# Approximate values from a learned model for real and hypothetical materials

According to ML-r2SCAN, Sc and Ge on each other's sites in Sc5Ge4 (space group Cmce) (charge: 0) has an energy cost of swapping two nearby atoms of 3.7 eV.
According to ML-r2SCAN, Co and Ni on each other's sites in NiCo (space group Pm-3m) (charge: 0) has an energy cost of swapping two nearby atoms of 0.2 eV.
According to ML-r2SCAN, Mn and Si on each other's sites in MnHfSi2 (space group Immm, orthorhombic) (charge: 0) has an energy cost of swapping two nearby atoms of 2.2 eV.
At the ML-r2SCAN level, Sc and C on each other's sites in ScMg2CBi (space group P4/mmm, tetragonal) (charge: 0) shows an energy cost of swapping two nearby atoms of 6.9 eV.